# Properties predicted by machine learning for known or invented materials (not calculations)

* monolayer WSe2 on Zn(10-10): ML-r2SCAN+rVV10 with HSE06 band edges (remark: this method failed a lab check) ΦBn 0.88 eV
* WSi2N4 monolayer/Re(10-10): ML-r2SCAN+rVV10 with HSE06 band edges (remark: this method failed a lab check) ΦBn 0.76 eV
* BiOCl monolayer/Au(100): ML-r2SCAN+rVV10 with HSE06 band edges (remark: this method failed a lab check) ΦBn 0.00 eV
* h-BN monolayer/ZrC(100): ML-r2SCAN+rVV10 with HSE06 band edges (remark: this method failed a lab check) ΦBn 2.40 eV
* monolayer ZrNCl on Pd(100): ML-r2SCAN+rVV10 with HSE06 band edges (remark: this method failed a lab check) ΦBn 0.20 eV
* monolayer MoTe2 on PdBi2: ML-r2SCAN+rVV10 with HSE06 band edges (remark: this method failed a lab check) ΦBn 0.37 eV
* α-In2Se3 monolayer (tetrahedral In down)/PdTe2: ML-r2SCAN+rVV10 with HSE06 band edges (remark: this method failed a lab check) ΦBn 0.70 eV
* BiOCl monolayer/Au(110): ML-r2SCAN+rVV10 with HSE06 band edges (remark: this method failed a lab check) ΦBn -0.09 eV
* WSi2N4 monolayer/Sb(01-12): ML-r2SCAN+rVV10 with HSE06 band edges (remark: this method failed a lab check) ΦBn 1.11 eV
* ZrNCl monolayer/TiC(100): ML-r2SCAN+rVV10 with HSE06 band edges (remark: this method failed a lab check) ΦBn 0.20 eV
* Sb2Te3 monolayer/NiTe2: ML-r2SCAN+rVV10 with HSE06 band edges (remark: this method failed a lab check) ΦBn 0.04 eV
* PtS2 monolayer/Sb(01-12): ML-r2SCAN+rVV10 with HSE06 band edges (remark: this method failed a lab check) ΦBn 0.62 eV
* GeS monolayer/TiSe2: ML-r2SCAN+rVV10 with HSE06 band edges (remark: this method failed a lab check) ΦBn 2.06 eV
* monolayer MoSSe (S side down) on TiSe2: ML-r2SCAN+rVV10 with HSE06 band edges (remark: this method failed a lab check) ΦBn 1.03 eV
* SnO monolayer/Ir(111): ML-r2SCAN+rVV10 with HSE06 band edges (remark: this method failed a lab check) ΦBn 1.73 eV
* Bi2Se3 monolayer/ZrC(100): ML-r2SCAN+rVV10 with HSE06 band edges (remark: this method failed a lab check) ΦBn -0.85 eV
* monolayer SnSe2 on Mg(10-10): ML-r2SCAN+rVV10 with HSE06 band edges (remark: this method failed a lab check) ΦBn 0.04 eV
* α-In2Se3 monolayer (tetrahedral In down)/HfN(100): ML-r2SCAN+rVV10 with HSE06 band edges (remark: this method failed a lab check) ΦBn 0.02 eV
* α-In2Se3 monolayer (tetrahedral In down)/NbS2: ML-r2SCAN+rVV10 with HSE06 band edges (remark: this method failed a lab check) ΦBn 1.38 eV
* phosphorene monolayer/PtTe2: ML-r2SCAN+rVV10 with HSE06 band edges (remark: this method failed a lab check) ΦBn 0.53 eV
* monolayer antimonene on VN(100): ML-r2SCAN+rVV10 with HSE06 band edges (remark: this method failed a lab check) ΦBn 0.44 eV
* BiOCl monolayer/Ta2Se: ML-r2SCAN+rVV10 with HSE06 band edges (remark: this method failed a lab check) ΦBn -0.29 eV
* BiOCl monolayer/Pd(100): ML-r2SCAN+rVV10 with HSE06 band edges (remark: this method failed a lab check) ΦBn 0.01 eV
* MoS2 monolayer/Ti(10-10): ML-r2SCAN+rVV10 with HSE06 band edges (remark: this method failed a lab check) ΦBn 1.12 eV
* SnSe2 monolayer/Ir(111): ML-r2SCAN+rVV10 with HSE06 band edges (remark: this method failed a lab check) ΦBn 0.11 eV
* monolayer InSe on Ag(110): ML-r2SCAN+rVV10 with HSE06 band edges (remark: this method failed a lab check) ΦBn 0.10 eV
* MoSSe monolayer (Se side down)/PdTe2: ML-r2SCAN+rVV10 with HSE06 band edges (remark: this method failed a lab check) ΦBn 1.09 eV
* GaS monolayer/Cu(110): ML-r2SCAN+rVV10 with HSE06 band edges (remark: this method failed a lab check) ΦBn 0.51 eV
* HfSe2 monolayer/MoSi2(110): ML-r2SCAN+rVV10 with HSE06 band edges (remark: this method failed a lab check) ΦBn 0.22 eV
* Bi2Te3 monolayer/Td-MoTe2: ML-r2SCAN+rVV10 with HSE06 band edges (remark: this method failed a lab check) ΦBn -0.20 eV
* MoSSe monolayer (Se side down)/Ca2N: ML-r2SCAN+rVV10 with HSE06 band edges (remark: this method failed a lab check) ΦBn 0.44 eV
* monolayer BiOI on Nb2CS2: ML-r2SCAN+rVV10 with HSE06 band edges (remark: this method failed a lab check) ΦBn 0.89 eV